Surrogate-model predictions

formula, space group, system, functional, remark, result
Cu2O, Pn-3m, Al-on-Cu substitution as a nearest neighbour of substitutional Sn on the Cu site, ML-HSE06, -, binding energy in the neutral charge state 0.34 eV
wurtzite AlN, -, Sr replacing an Al atom beside a Sr atom occupying an Al site, estimated HSE06, -, binding energy of the -1 complex 0.38 eV
4H-SiC, -, "Ge replacing a Si atom paired with an extra, interstitial Co atom", ML-HSE06, -, stabilization energy of the pair in Ge_Si(0) + Co_i(0) → Ge_Si–Co_i(0) 0.04 eV
HfZrO4, Pc, "substitutional P on the O sublattice beside Ge on the Zr site, an ordered alloy", ML-HSE06, shallow levels aren't counted, ε(+7/+5) − E_V 1.14 eV
zinc-blende GaAs, F-43m, "Mn at a Ga site next to an extra, interstitial F atom", estimated HSE06, -, complex binding energy with E_F at the conduction band's bottom -0.16 eV
rutile GeO2, -, Li_i defect and the O vacancy side by side, ML-estimated HSE06, shallow levels aren't counted, transition level above valence band (+3/+1) 2.01 eV
α-Al2O3, -, Zr on Al's site next to interstitial Ni, ML-estimated HSE06, shallow levels aren't counted, location of ε(-1/-2) above the valence band edge 7.82 eV
litharge-type SnO, -, Be at a site normally held by Sn as a nearest neighbour of one F atom in place of a host O atom, ML-HSE06, -, binding energy (positive if they attract) (Fermi level at the conduction band's bottom) 0.73 eV
cubic diamond (C), -, As on C's site next to Pt on C's site, estimated HSE06, shallow levels aren't counted, transition level above valence band (+2/+1) 0.12 eV
sinoite (Si2N2O), -, vacancy on the Si site beside a Ta_Si substitution, ML-HSE06, -, binding energy of the -2 complex 3.33 eV
zinc-blende InP, F-43m, complex of a Cl atom occupying a P site and a Cl atom occupying a P site, surrogate HSE06, -, binding energy (attraction positive) for Cl_P(0) + Cl_P(0) → Cl_P–Cl_P(0) 0.51 eV
alpha-quartz SiO2, -, interstitial Fe next to interstitial K, ML-estimated HSE06, shallow levels aren't counted, transition level above valence band (+2/+1) 3.15 eV
monoclinic ZrO2, P21/c, Ni on the Zr site paired with a H atom at an interstitial site, ML-estimated HSE06, -, "binding energy, neutral complex from neutral partners 4.25 eV"
bulk 2H-MoS2, -, Ba_Mo-Ga_S complex, ML-estimated HSE06, -, pair binding energy (Ba_Mo(-1) + Ga_S(0) → Ba_Mo–Ga_S(-1)) 1.05 eV
bulk 2H-WS2, -, nearest-neighbour configuration of La substituting for W and one Si atom in place of a host W atom, estimated HSE06, shallow levels aren't counted, ε(+1/0) measured down from the conduction band edge 1.46 eV
monoclinic HfO2, -, complex of Mo in place of one Hf atom and a vacant O site, estimated HSE06, -, binding energy of the +1 complex 0.55 eV
wurtzite GaN, -, complex of interstitial Cr and As occupying one N site at nearest-neighbour separation, ML-predicted HSE06, -, binding energy for E_F pinned at the valence band's top 0.04 eV
YOF, -, "N interstitial, q = -1, rhombohedral", estimated HSE06, -, energy barrier for diffusion (excluding formation) 1.9 eV
diamond cubic Si, Fd-3m, Sn_Si-Mn_i pair, ML-estimated HSE06, shallow levels aren't counted, transition level for +1/0 relative to the VBM 1.03 eV
rhombohedral LaAlO3, R-3c, one N atom in an interstitial position immediately neighbouring Li at an interstitial site, ML-predicted HSE06, shallow levels aren't counted, (+2/+1) level measured from the valence band maximum 2.11 eV
rock-salt MgO, -, Cd at a site normally held by Mg and Ge on the Mg sublattice on neighbouring sites, ML-estimated HSE06, shallow levels aren't counted, transition level above valence band (+2/0) 4.24 eV
tetragonal rutile SnO2, -, In on Sn's site next to P on Sn's site, surrogate HSE06, shallow levels aren't counted, position of the +1/0 level above the VBM 0.48 eV
"In0.5Ga0.5As, with In and Ga in alternate (001) planes (the real alloy is mostly random)", -, Zr-on-In substitution next to the In interstitial, ML-estimated HSE06, -, binding energy for all-neutral constituents 0.23 eV
"hafnon, HfSiO4", -, V_Hf-Be_i complex, ML-HSE06, shallow levels aren't counted, -2/-4 thermodynamic level below the CBM 0.6 eV